Surrogate-model predictions

Formula & Symmetry & System & Functional & Remark & Result \\
\hline
baddeleyite (ZrO2) & - & Sr at a site normally held by Zr directly beside the W_Zr substitutional defect & estimated HSE06 & shallow levels aren't counted & position of the 0/-1 level above the VBM 3.4 eV \\
monoclinic HfO2 & - & Lu on Hf's site next to interstitial K & estimated HSE06 & shallow levels aren't counted & transition level above valence band (0/-2) 5.68 eV \\
4H-SiC & - & complex of B at a C site and a N atom at an interstitial site & ML-estimated HSE06 & shallow levels aren't counted & ε(+2/+1) above the valence band maximum 0.99 eV \\
bixbyite In2O3 & - & P substituting for O immediately neighbouring the Ge_In substitutional defect & ML-estimated HSE06 & shallow levels aren't counted & transition level above valence band (+6/+4) 0.95 eV \\
wurtzite GaN & P63mc & single Cl atom replacing N in the first coordination shell of one Mo atom in place of a host Ga atom & ML-estimated HSE06 & shallow levels aren't counted & ε(+4/+3) above the valence band maximum 0.59 eV \\
sapphire (Al2O3) & - & Ca on Al's site next to Fe on Al's site & ML-HSE06 & shallow levels aren't counted & energy of the +2/+1 transition above the valence band top 0.24 eV \\
α-quartz SiO2 & - & Al in place of one Si atom next to substitutional N on the O sublattice & ML-estimated HSE06 & shallow levels aren't counted & thermodynamic charge transition level (-1/-2) from the valence band 5.37 eV \\
quartz-type GeO2 & - & La-on-Ge substitution adjacent to one H atom in an interstitial position & ML-HSE06 & shallow levels aren't counted & transition level above valence band (+2/+1) 0.79 eV \\
HfZrO4 & Pc & complex of a vacant Hf site and one Fe atom in place of a host Hf atom at nearest-neighbour separation, an ordered alloy & ML-predicted HSE06 & shallow levels aren't counted & -3/-5 thermodynamic level (from VBM) 2.14 eV \\
A-type La2O3 & - & extra, interstitial oxygen atom beside carbon substituting for lanthanum & estimated HSE06 & shallow levels aren't counted & transition level above valence band (+4/+3) 0.45 eV \\
wurtzite AlN & P63mc & Ag on Al's site next to Ta on Al's site & ML-predicted HSE06 & shallow levels aren't counted & thermodynamic charge transition level (+1/0) from the valence band 1.31 eV \\
tetragonal rutile SnO2 & - & Zn substituting for Sn paired with the Be interstitial at nearest-neighbour distance & surrogate HSE06 & shallow levels aren't counted & transition level for +2/+1 relative to the VBM 0.01 eV \\
bulk 2H-MoS2 & - & Cl_S-O_S pair & ML-predicted HSE06 & shallow levels aren't counted & ε(+1/0) − E_V 0.88 eV \\
sinoite (Si2N2O) & - & substitutional Y on the Si site in the first coordination shell of the Re-on-Si substitution & ML-estimated HSE06 & shallow levels aren't counted & transition level above valence band (+1/0) 1.58 eV \\